Surrogate-model predictions (not first-principles results)

According to ML-r2SCAN, amorphous As28Si10Sb14Te48 (remark: a learned potential made the glass) has a static dielectric constant of 23.5.
At the ML-r2SCAN with HSE06 band edges level, Y_Si in NaSi (space group C2/c) (in the growth that favours it most) (remark: further charges may be stable) shows a defect formation energy at mid-gap of 2.89 eV.
According to ML-r2SCAN, BaNaSr3ScCdBi4 (space group P42/mmc) has an average linear thermal expansion coefficient at 300 K of 18.6 10⁻⁶/K.
According to ML-r2SCAN, Ru4SiZn7 (space group P-6m2) has a formation energy from the elements of -0.14 eV/atom.
At the ML-r2SCAN+rVV10 level, MnGe2Pb3S6 (space group C2/m) shows a formation energy from the elements of -0.55 eV/atom.
According to ML-r2SCAN, Cr3AlC4 (space group Pm-3m) has a ρ(300 K) of 47 micro-ohm cm.
At the ML-r2SCAN+rVV10 with HSE06 band edges level, AuSn4 (010) [Ccce] on a lanthanum disilicate (011) [P21/c] substrate (remark: this method failed a lab check) shows an Ec − EF at the interface of 3.95 eV.
According to ML-r2SCAN, the a-SiO2/a-HfO2 interface with Ac–Zr oxide interlayer (cation ratio 50:50, total cation dose 3.6×10¹⁴ cm⁻²) (remark: a learned potential made the glass; this method failed a lab check; the HfO2 is largely crystalline) has a gate threshold voltage shift of -0.408 V.